Estimates for ideal, clean interfaces

Calculations on P-6m2 MoP(10-11) on R-3m PdCoO2(0001) with ML-estimated r²SCAN+rVV10 yield an ideal work of separation of 4.73 J/m^2. Calculations on orthorhombic Y₃Ge₄(001) on top of tetragonal W₂B(101) with ML-estimated r²SCAN+rVV10 yield an ideal work of separation of 3.66 J/m^2. With ML-estimated r²SCAN+rVV10, we obtain for tetragonal Nb₅Te₄(100) on top of trigonal Ge₂As₂Te₅(0001) (remark: this method failed a lab check: work of separation) an ideal work of separation of 0.19 J/m^2. With ML-estimated r²SCAN+rVV10, we obtain for cubic RuAl(110) on top of orthorhombic Ni₂Si(101) an ideal work of separation of 4.41 J/m^2. With ML-estimated r²SCAN+rVV10, we obtain for TaN(101̄0) (P6̄2m) on top of rhombohedral LiPb(112̄0) an ideal work of separation of 2.49 J/m^2. With ML-estimated r²SCAN+rVV10, we obtain for cubic TlCl(110) on top of monoclinic Sr₂B₂O₅(001) an ideal work of separation of 0.85 J/m^2. With ML-estimated r²SCAN+rVV10, we obtain for Pm-3m HoTl(100) on P63/mmc MoTe2(0001) (remark: this method failed a lab check: work of separation) an ideal work of separation of 1.39 J/m^2. With ML-estimated r²SCAN+rVV10, we obtain for hexagonal YCu₅(101̄0) on top of orthorhombic LaRh(010) an ideal work of separation of 1.99 J/m^2. With ML-estimated r²SCAN+rVV10, we obtain for orthorhombic IrGe(001) on top of tetragonal SrGa₄(103) an ideal work of separation of 2.13 J/m^2. Calculations on rhombohedral BaGeF₆(011̄2) on top of cubic Li₂S(110) with ML-estimated r²SCAN+rVV10 yield an ideal work of separation of 0.6 J/m^2. With ML-estimated r²SCAN+rVV10, we obtain for cubic RbH(100) on top of trigonal SrMg₂N₂(0001) an ideal work of separation of 0.4 J/m^2. With ML-estimated r²SCAN+rVV10, we obtain for tetragonal V₅Si₃(101) on top of orthorhombic Si₂N₂O(110) (remark: this method failed a lab check: work of separation) an ideal work of separation of 2.74 J/m^2. With ML-estimated r²SCAN+rVV10, we obtain for trigonal Ti₆O(0001) on top of tetragonal CuPN₂(100) (remark: this method failed a lab check: work of separation) an ideal work of separation of 4.19 J/m^2. Calculations on orthorhombic Y₄C₅(010) on top of hexagonal WN(0001) with ML-estimated r²SCAN+rVV10 yield an ideal work of separation of 4.03 J/m^2. With ML-estimated r²SCAN+rVV10, we obtain for Fm-3m Ir(100) on I4/m Zr5Te4(110) an ideal work of separation of 2.93 J/m^2. Calculations on orthorhombic Ag₃Sn(001) on top of rhombohedral KDyS₂(101̄1) with ML-estimated r²SCAN+rVV10 (remark: this method failed a lab check: work of separation) yield an ideal work of separation of 0.63 J/m^2. With ML-estimated r²SCAN+rVV10, we obtain for monoclinic Ta₂Te₃(201̄) on top of cubic TlCl(100) (remark: this method failed a lab check: work of separation) an ideal work of separation of 0.25 J/m^2. With ML-estimated r²SCAN+rVV10, we obtain for orthorhombic SrSn(010) on top of cubic Ge(111) (remark: this method failed a lab check: work of separation) an ideal work of separation of 1.35 J/m^2. Calculations on tetragonal CrO₂(101) on top of cubic HfW₂(100) with ML-estimated r²SCAN+rVV10 yield an ideal work of separation of 4.33 J/m^2. Calculations on orthorhombic NiSb₂(101) on top of rhombohedral CuRhO₂(101̄4) with ML-estimated r²SCAN+rVV10 (remark: this method failed a lab check: work of separation) yield an ideal work of separation of 1.63 J/m^2. With ML-estimated r²SCAN+rVV10, we obtain for hexagonal Tl(0001) on top of cubic ScAl₃(100) an ideal work of separation of 1.28 J/m^2. Calculations on tetragonal MoO₂(100) on top of trigonal CdAs₂O₆(101̄1) with ML-estimated r²SCAN+rVV10 (remark: this method failed a lab check: work of separation) yield an ideal work of separation of 0.26 J/m^2. Calculations on Pbam Bi2Al4O9(100) on I-42m Cu2CdSnS4(001) with ML-estimated r²SCAN+rVV10 yield an ideal work of separation of 0.44 J/m^2. With ML-estimated r²SCAN+rVV10, we obtain for tetragonal CdSiAs₂(110) on top of orthorhombic AlO₂H(100) an ideal work of separation of 0.5 J/m^2.